Predictions of a model fitted to DFT for materials that may not exist (not first-principles results):

Task: estimate the ML-r2SCAN result for Sc2Pt4ZnGe3 (scandium platinum zinc germanide) (P-4m2).
Answer: interband imaginary permittivity ε″ at 3 eV 13

Q: What does ML-r2SCAN give for the Al-Cu-Ag-Au compound Al4Cu3Ag8Au (P1)?
A: The interband imaginary permittivity ε″ at 3 eV is 9.

Q: What does ML-r2SCAN give for the Mg-Cu-Au-Zn compound Mg2CuAu4Zn (R-3m)?
A: The interband imaginary permittivity ε″ at 3 eV is 5.4.

Q: What does ML-r2SCAN give for the Mg-Li-Al compound Mg2Li6Al (C2/m)?
A: The interband imaginary permittivity ε″ at 3 eV is 4.3.

Task: estimate the ML-r2SCAN result for the La-Ru-Pt-Sn compound La2RuPt3Sn4 (P-4m2).
Answer: interband imaginary permittivity ε″ at 3 eV 10

Task: estimate the ML-r2SCAN result for the Ti-Rh-Ga compound Ti6Rh7Ga16 (Fm-3m).
Answer: interband imaginary permittivity ε″ at 3 eV 12

Task: estimate the ML-r2SCAN result for the Nb-Cr-Ni-Mo compound Nb4CrNiMo2 (Pnnm).
Answer: interband imaginary permittivity ε″ at 3 eV 23

Task: estimate the ML-r2SCAN result for the La-Mg-Cu-Sn compound LaMg2Cu2Sn2 (R-3m).
Answer: interband imaginary permittivity ε″ at 3 eV 18

Task: estimate the ML-r2SCAN result for Sr2Os3As5 (C2).
Answer: interband imaginary permittivity ε″ at 3 eV 11

Task: estimate the ML-r2SCAN+rVV10 result for La4SiTe3 (Cmmm).
Answer: interband imaginary permittivity ε″ at 3 eV 5.8

Task: estimate the ML-r2SCAN result for In2CuSiPt5Rh5 (P-1).
Answer: interband imaginary permittivity ε″ at 3 eV 13

Task: estimate the ML-r2SCAN result for CuHf2Pd3 (P4/mmm).
Answer: interband imaginary permittivity ε″ at 3 eV 12

Q: What does ML-r2SCAN give for the La-Au-Al compound La3Au3Al (C2/m)?
A: The interband imaginary permittivity ε″ at 3 eV is 6.5.

Q: What does ML-r2SCAN give for ordered Mg1.5Zn0.5Rh (Cmmm)?
A: The interband imaginary permittivity ε″ at 3 eV is 9.

Q: What does ML-r2SCAN give for the Hf-Zr compound Hf3Zr4 (P63/m)?
A: The interband imaginary permittivity ε″ at 3 eV is 17.

Q: What does ML-r2SCAN give for the Y-Co-Ga compound YCo4Ga8 (I4/mmm)?
A: The interband imaginary permittivity ε″ at 3 eV is 17.